# Estimates from a network trained on simulations for possibly hypothetical materials (not first-principles results)

## CaAg on diamond(001)
ML-r²SCAN with HSE06 band edges results
remark: this method failed a lab check
Schottky barrier to the valence band: 0.95 eV

## PdSr11Al (C2/m)
ML-r2SCAN meta-GGA results
Ranganathan–Ostoja-Starzewski anisotropy index: 0.73